ML estimates (not calculations)

| Formula | Symmetry | Theory | Remark | Result |
|---|---|---|---|---|
| Ga$_{18}$In$_{17}$TiP$_{36}$ | Pm, No. 6 | ML-r2SCANh | - | formation energy from the elements -0.4 eV per atom |
| KTbMnS3 | Cmcm | ML-r2SCAN+rVV10 | - | formation energy from the elements -1.8 eV per atom |
| CdV$_2$Ta$_2$O$_{11}$ | P6$_3$, No. 173 | ML-r2SCAN | - | predicted energy band gap 3.2 eV |
| 1L MoTe$_2$/Sc(0001) | - | ML-r2SCAN+rVV10 with HSE06 band edges | this method failed a lab check | barrier height Φ$_{Bn}$ 0.6 eV |